Q: What does ML-r²SCAN give for amorphous SiO2/HfO2 with an oxide layer of 75% V and 25% Ga (remark: a learned potential made the glass; this method failed a lab check; the HfO2 is largely crystalline)?
A: The Vth shift is -0.105 V.

Task: estimate the ML-r²SCAN result for amorphous SiO2/HfO2 with an oxide layer of 50% Ca and 50% Ge (remark: a learned potential made the glass; this method failed a lab check; the HfO2 is largely crystalline).
Answer: Vth shift -0.467 V

Task: estimate the ML-r²SCAN result for the a-SiO2/a-HfO2 interface with Sm–Na oxide interlayer (cation ratio 50:50) (remark: a learned potential made the glass; this method failed a lab check; the HfO2 is largely crystalline).
Answer: Vth shift -1.117 V

Task: estimate the ML-r²SCAN result for an amorphous SiO2/HfO2 stack with a layer of indium oxide (remark: a learned potential made the glass; this method failed a lab check; the HfO2 is largely crystalline).
Answer: Vth shift -0.168 V

Q: What does ML-r²SCAN give for the a-SiO2/a-HfO2 interface with Yb–U oxide interlayer (cation ratio 50:50) (remark: a learned potential made the glass; this method failed a lab check; the HfO2 is largely crystalline)?
A: The Vth shift is -0.111 V.

Q: What does ML-r²SCAN give for amorphous SiO2/HfO2 with an oxide layer of 75% Cs and 25% Nd (remark: a learned potential made the glass; this method failed a lab check; the HfO2 is largely crystalline)?
A: The Vth shift is -1.832 V.

Task: estimate the ML-r²SCAN result for the a-SiO2/a-HfO2 interface with Al–Sc oxide interlayer (cation ratio 50:50) (remark: a learned potential made the glass; this method failed a lab check; the HfO2 is largely crystalline).
Answer: Vth shift -0.018 V

Q: What does ML-r²SCAN give for the a-SiO2/a-HfO2 interface with Ba–Sn oxide interlayer (cation ratio 75:25) (remark: a learned potential made the glass; this method failed a lab check; the HfO2 is largely crystalline)?
A: The Vth shift is -1.099 V.